* Ba3Pd2Zn2 in Immm: ML-r²SCAN estimated band gap 0.0 eV